Surrogate-model predictions

surrogate HSE06 gives the F_O-Be_i pair in litharge-type SnO an energy released by the reaction F_O(+1) + Be_i(+2) + 2 e⁻ → F_O–Be_i(+1) of -0.27 eV. estimated HSE06 gives Sc on the Zr sublattice paired with the As-on-O substitution at nearest-neighbour distance in monoclinic ZrO2 (remark: shallow levels aren't counted) a +6/+4 charge-state transition energy above the VBM of 1.07 eV. surrogate HSE06 predicts that Ca on Al's site next to Nb on Al's site in wurtzite AlN (remark: shallow levels aren't counted) has an energy of the +1/0 transition above the valence band top of 3.54 eV. ML-predicted HSE06 predicts that the Al_C-K_i complex in diamond (C) has a binding energy at E_F = mid-gap of 1.25 eV. ML-HSE06 gives the nearest-neighbour configuration of interstitial C and an extra Cu atom between lattice sites in monoclinic HfO2 a neutral binding energy of 2.48 eV. surrogate HSE06 predicts that W occupying one Cd site and the V_Te defect side by side in zinc-blende CdTe in F-43m (remark: shallow levels aren't counted) has a (+2/0) level measured from the valence band maximum of 1.02 eV. surrogate HSE06 predicts that a Mo_Ga substitution paired with a nitrogen interstitial in zinc-blende GaAs has an association energy for Mo_Ga(0) + N_i(-1) → Mo_Ga–N_i(-1) of 0.65 eV. estimated HSE06 predicts that an interstitial F atom and In substituting for Y side by side in bixbyite Y2O3 (remark: shallow levels aren't counted) has an energy of the -2/-3 transition above the valence band top of 5.5 eV. ML-estimated HSE06 gives a complex of interstitial vanadium and lanthanum incorporated on the magnesium sublattice in B1 magnesium monoxide (remark: shallow levels aren't counted) a (0/−1) CTL above the VBM of 6.47 eV. estimated HSE06 predicts that Ba in place of one Ga atom paired with substitutional S on the N sublattice in wurtzite GaN in P63mc has a complex binding energy for total charge 0 of 0.52 eV. estimated HSE06 gives Al migration by the interstitial mechanism in Si in Fd-3m (diamond-cubic, charge +3) a migration enthalpy of 1.07 eV. ML-predicted HSE06 gives the Cl_O-Sc_Zn pair in wurtzite ZnO a Fermi-level-dependent binding energy at the valence band's top of -0.75 eV. surrogate HSE06 predicts that the V_O defect in the first coordination shell of the In_i defect in InGaZnO4 in P2/m (an ordered alloy) (remark: shallow levels aren't counted) has a +3/+2 thermodynamic level (from VBM) of 2.35 eV. ML-HSE06 predicts that Hf on Si's site next to a vacancy of Si in ZrSiO4 in I41/amd (remark: shallow levels aren't counted) has an energy of the 0/-1 transition above the valence band top of 2.25 eV. ML-HSE06 predicts that Nb on Si's site next to Sc on Si's site in β-Si3N4 in P63/m has a Fermi-level-dependent binding energy at mid-gap of 0.78 eV. ML-predicted HSE06 predicts that Ga replacing a Ge atom paired with a Na atom at an interstitial site in rutile GeO2 has a binding energy (positive if they attract) (between neutral defects) of 4.04 eV.